# Neural-network predictions

| crystal | theory | remark | threshold voltage shift [V] |
|---|---|---|---|
| a-SiO$_{2}$/a-HfO$_{2}$ interface with Y–Mo oxide interlayer (cation ratio 75:25) | ML-r2SCAN | a learned potential made the glass; this method failed a lab check; the HfO2 is largely crystalline | -0.318 |
| TiO_x-inserted amorphous SiO$_{2}$/HfO$_{2}$ | ML-r2SCAN | a learned potential made the glass; this method failed a lab check; the HfO2 is largely crystalline | -0.090 |